Machine-learning estimates, not calculations

## R-3m Bi2GeTe4(0001) on R-3m RbSmO2(0001)
estimated r2SCAN+rVV10 results
work per unit area to separate the interface into two free surfaces: 0.31 J m⁻²

## cubic PtAl(110) on orthorhombic LaYO3(100)
estimated r2SCAN+rVV10 results
remark: this method failed a lab check: work of separation
work per unit area to separate the interface into two free surfaces: 1.66 J m⁻²

## monoclinic Ni3Sn4(100) on scheelite-type CaZnF4(001)
estimated r2SCAN+rVV10 results
remark: this method failed a lab check: work of separation
work per unit area to separate the interface into two free surfaces: 0.73 J m⁻²

## P63/m Nb3S4(10-10) on Fm-3m CaF2(111)
estimated r2SCAN+rVV10 results
remark: this method failed a lab check: work of separation
work per unit area to separate the interface into two free surfaces: 0.89 J m⁻²

## Pm-3m MgPd(110) on Pnma LaFeO3(100)
estimated r2SCAN+rVV10 results
remark: this method failed a lab check: work of separation
work per unit area to separate the interface into two free surfaces: 1.75 J m⁻²

## CuZn(110)/Si-terminated Mo5Si3(110) (W5Si3 type) interface
estimated r2SCAN+rVV10 results
remark: this method has passed no lab check, and failed one on pairs that react
reversible work per unit area to separate the interface into two free surfaces: 2.59 J m⁻²

## cubic AlP(110) on orthorhombic perovskite LaCrO3(100)
estimated r2SCAN+rVV10 results
work per unit area to separate the interface into two free surfaces: 2.3 J m⁻²

## B2 PrCd(100) on monoclinic Cu6Sn5(001)
estimated r2SCAN+rVV10 results
work per unit area to separate the interface into two free surfaces: 2.54 J m⁻²

## I4/mcm Pt3Ge(112) on Fd-3m ZrW2(110)
estimated r2SCAN+rVV10 results
work per unit area to separate the interface into two free surfaces: 5.9 J m⁻²

## orthorhombic YGe(010) on orthorhombic AuSn4(010)
estimated r2SCAN+rVV10 results
work per unit area to separate the interface into two free surfaces: 1.61 J m⁻²

## I4/mmm VNi3(101) on P6/mmm YGa2(10-11)
estimated r2SCAN+rVV10 results
work per unit area to separate the interface into two free surfaces: 3.77 J m⁻²

## trigonal SiO2(01-11) on monoclinic Pb2O3(100)
estimated r2SCAN+rVV10 results
work per unit area to separate the interface into two free surfaces: 0.82 J m⁻²

## Fm-3m Co2MnGa(100) on Pm-3m UO3(100)
estimated r2SCAN+rVV10 results
remark: this method failed a lab check: work of separation
work per unit area to separate the interface into two free surfaces: 2.19 J m⁻²

## orthorhombic YCuS2(001) on cubic BaF2(111)
estimated r2SCAN+rVV10 results
work per unit area to separate the interface into two free surfaces: 0.35 J m⁻²

## cubic Ir(111) on monoclinic Ni3Sn4(001)
estimated r2SCAN+rVV10 results
work per unit area to separate the interface into two free surfaces: 3.55 J m⁻²

## 3C-Ag(100) on hexagonal Zr(10-11)
estimated r2SCAN+rVV10 results
work per unit area to separate the interface into two free surfaces: 2.85 J m⁻²

## body-centered tetragonal Pa(110) on hexagonal ScTe(10-10)
estimated r2SCAN+rVV10 results
work per unit area to separate the interface into two free surfaces: 1.64 J m⁻²

## B1 ThSe(100) on trigonal Ag2F(10-10)
estimated r2SCAN+rVV10 results
work per unit area to separate the interface into two free surfaces: 2.71 J m⁻²

## orthorhombic MoGe2(001) on tetragonal MgF2(100)
estimated r2SCAN+rVV10 results
remark: this method failed a lab check: work of separation
work per unit area to separate the interface into two free surfaces: 0.43 J m⁻²

## orthorhombic Cs2P3(111) on cubic SnF3(100)
estimated r2SCAN+rVV10 results
work per unit area to separate the interface into two free surfaces: 0.44 J m⁻²

## Ti(0001)/PbWO4(001) (scheelite type) interface
estimated r2SCAN+rVV10 results
remark: this method failed a lab check: a work of adhesion's change between two substrates
reversible work per unit area to separate the interface into two free surfaces: 3.11 J m⁻²

## tetragonal Si3Ge(112) [diamond structure (110)] on orthorhombic GdScO3(001)
estimated r2SCAN+rVV10 results
work per unit area to separate the interface into two free surfaces: 2.03 J m⁻²

## I41/amd Sn(100) on P-3m1 Ba5Nb4O15(0001)
estimated r2SCAN+rVV10 results
remark: this method failed a lab check: work of separation
work per unit area to separate the interface into two free surfaces: 0.41 J m⁻²

## Pm-3m LuPd(100) on F-43m CuCl(100)
estimated r2SCAN+rVV10 results
remark: this method failed a lab check: work of separation
work per unit area to separate the interface into two free surfaces: 2.79 J m⁻²